Estimates for ideal, clean interfaces

| formula | functional | remark | ideal work of separation [J/m²] |
|---|---|---|---|
| CrB4(001) [Pnnm] on top of Bi2O2Te(112) [I4/mmm] | surrogate r²SCAN+rVV10 | this method failed a lab check: work of separation | 1.34 |
| Ca2SnO4(101) [Pbam] on top of Ca3GeO(121) [Imma] | surrogate r²SCAN+rVV10 | - | 1.47 |
| VTc(110) [Pm-3m] on top of AuSn4(010) [Ccce] | surrogate r²SCAN+rVV10 | - | 2.69 |
| ZnAs(010) [Pbca] on top of ErNiSb(110) [F-43m] | surrogate r²SCAN+rVV10 | - | 1.52 |
| Ta3N5(001) [Cmcm] on top of BiGaO3(100) [Pcca] | surrogate r²SCAN+rVV10 | - | 2.04 |
| PdSb2(100) [Pa-3] on top of KCl(100) [Fm-3m] | surrogate r²SCAN+rVV10 | this method failed a lab check: work of separation | 0.21 |
| NaYS2(10-14) [R-3m] on top of InGaAs2(100) [P-4m2] [zincblende (110)] | surrogate r²SCAN+rVV10 | - | 0.59 |
| interface between Al(111) and N-ended ε-TaN-structured TaN(11−21) | surrogate r²SCAN+rVV10 | this method has passed no lab check, and failed one on pairs that react | 2.41 |
| interface between Ga(010) and rutile-structured TiO2(100) | surrogate r²SCAN+rVV10 | this method failed a lab check: a work of adhesion's change between two substrates | 0.53 |
| Zr2Ni(110) [I4/mcm] on top of HfTe2(0001) [P-3m1] | surrogate r²SCAN+rVV10 | - | 1.72 |
| CdP2(100) [Pna21] on top of Cu2ZnSnS4(100) [I-4] | surrogate r²SCAN+rVV10 | - | 0.68 |
| C2/c Pd5B2(100) on P21/c LaTaO4(100) | surrogate r²SCAN+rVV10 | this method failed a lab check: work of separation | 1.13 |
| AlInN2(110) [Pmc21] [wurtzite (10-10)] on top of GaN(111)B [F-43m] | surrogate r²SCAN+rVV10 | - | 2.94 |
| RbTmO2(0001) [R-3m] on top of Pd3P2S8(0001) [P-3m1] | surrogate r²SCAN+rVV10 | - | 0.51 |
| SiC(100) [F-43m] on top of Sr3BiN(110) [Pm-3m] | surrogate r²SCAN+rVV10 | - | 1.91 |
| Fm-3m LaSb(100) on I-4 Cu2ZnSnS4(100) | surrogate r²SCAN+rVV10 | this method failed a lab check: work of separation | 1.03 |